Estimates, from a fitted model

For each compound: ML-estimated thermal expansion coefficient α [10⁻⁶/K]; ML-estimated bulk modulus [gigapascals]; ML-estimated Debye temperature [kelvins]
FeTaSe₄: 13.0 42.0 200
SbH₃: 26.4 6.5 150
Cr₄N₃: 10.2 254 680
Zr₂OSb: 11.0 134 300
K6Si10O23: 12.2 84 580
Ti₆Al₀.₉₈Ga₀.₀₂SiC₄: 9.5 166 770
Zr₃Er₄O₁₂: 8.7 168 490
TbGaO3: 8.8 188 510
AgPS₄Cu: 13.1 38.0 230
ZnGeF6: 21.4 25.9 370
KGd(TeO4)2: 12.0 76 320
YKO₂ [P2₁/c]: 13.6 85 460
Ta6Ce9N22: 8.4 188 410
GeC: 3.4 198 740
FeC₂N₂: 7.2 49.5 330
La₀.₆₁Ce₀.₃₉Sn₃: 15.9 55 200